Estimated by a model fitted to DFT

Q: What does ML-predicted r2SCAN+rVV10 give for P-62m Pd2Si(10-10) on P63/mmc Co(10-11)?
A: The work of separation W_sep is 3.61 J m⁻².

Task: estimate the ML-predicted r2SCAN+rVV10 result for the P63/mmc Tc(10-10)/P42/mnm MoO2(101) interface.
Answer: work of separation W_sep 2.9 J m⁻²

Q: What does ML-predicted r2SCAN+rVV10 give for the Fd-3m LaNi2(111)/I-42d ZnCN2(110) interface (remark: this method failed a lab check: work of separation)?
A: The work of separation W_sep is 1.32 J m⁻².

Q: What does ML-predicted r2SCAN+rVV10 give for Im-3m W(110) on R-3m RbNdSe2(10-11) (remark: this method failed a lab check: work of separation)?
A: The work of separation W_sep is 1.19 J m⁻².

Q: What does ML-predicted r2SCAN+rVV10 give for the P63mc ZnS(10-10) [4H polytype]/P6/mmm Li3N(11-20) interface?
A: The work of separation W_sep is 1.54 J m⁻².

Q: What does ML-predicted r2SCAN+rVV10 give for the Fd-3m HfMo2(110)/Pnma PbBr2(101) interface (remark: this method failed a lab check: work of separation)?
A: The work of separation W_sep is 1.96 J m⁻².

Task: estimate the ML-predicted r2SCAN+rVV10 result for the Im-3m W(110)/Fm-3m NaF(100) interface (remark: this method failed a lab check: work of separation).
Answer: work of separation W_sep 0.33 J m⁻²

Task: estimate the ML-predicted r2SCAN+rVV10 result for Fm-3m TiN(100) on P6/mmm YbSi2(10-11).
Answer: work of separation W_sep 1.15 J m⁻²

Q: What does ML-predicted r2SCAN+rVV10 give for the I4/mmm WSi2(101)/P-421c Pd4S(110) interface?
A: The work of separation W_sep is 4.03 J m⁻².

Task: estimate the ML-predicted r2SCAN+rVV10 result for I4/mmm Y2BiO2(101) on Im-3m Fe(100).
Answer: work of separation W_sep 1.56 J m⁻²

Task: estimate the ML-predicted r2SCAN+rVV10 result for the R-3m PtTe(0001)/Pnnm Pd2B(101) interface.
Answer: work of separation W_sep 1.25 J m⁻²

Task: estimate the ML-predicted r2SCAN+rVV10 result for the Pm-3m RuAl(110)/P63mc MoN(10-10) interface.
Answer: work of separation W_sep 3.98 J m⁻²